Rough figures, taken from calculations and perturbed at random

When a nearest-neighbor Sn_{Hf}–Sr_{Hf} pair in monoclinic HfO₂ (space group P2₁/c, No. 14) is calculated with approximate hybrid DFT (HSE06), the binding energy (positive if they attract) (Sn_Hf(0) + Sr_Hf(-2) → Sn_Hf–Sr_Hf(-2)) is 0.03 eV.

When a nearest-neighbor P_{C}–Si_{C} pair in 4H-SiC is calculated with approximate hybrid DFT (HSE06), the transition level above valence band (+2/+1) is -0.07 eV.

We ran approximate hybrid DFT (HSE06) on a nearest-neighbor Ge_{Al}–Oᵢ pair in alpha-Al₂O₃ (space group R3̄c, No. 167) and found that its binding energy (positive if they attract) (Ge_Al(+1) + O_i(-2) → Ge_Al–O_i(-1)) is 0.73 eV.

When a nearest-neighbor Al_{Ga}–Ti_{Ga} pair in beta-Ga₂O₃ is calculated with approximate hybrid DFT (HSE06), the binding energy (positive if they attract) (Al_Ga(0) + Ti_Ga(+1) → Al_Ga–Ti_Ga(+1)) is 0.26 eV.

We ran approximate hybrid DFT (HSE06) on a nearest-neighbor Si_{Zr}–V_{O} pair in m-ZrO₂ and found that its transition level above valence band (+2/0) is 3.97 eV.

When a nearest-neighbor B_{Si}–Ge_{Si} pair in quartz (SiO₂) (space group P3₂21, No. 154) is calculated with approximate hybrid DFT (HSE06), the transition level above valence band (+1/0) is 0.22 eV.

We ran approximate hybrid DFT (HSE06) on a nearest-neighbor V_{O}–V_{Zr} pair in monoclinic HfZrO₄ (space group Pc, No. 7) (an ordered alloy) (remark: v_O–v_Zr(-6) may not be converged; v_Zr can rearrange into a lower defect) and found that its binding energy (positive if they attract) (Fermi level at the conduction band's bottom) is -0.18 eV.

When Si interstitial migration in wurtzite GaN (space group P6₃mc, No. 186) (charge state +4) is calculated with approximate hybrid DFT (HSE06) (remark: In r2SCAN another form that isn't compact lies up to 0.1 eV below the one that the barrier counts from), the migration barrier (within the (0 0 1) plane) is 1.8 eV.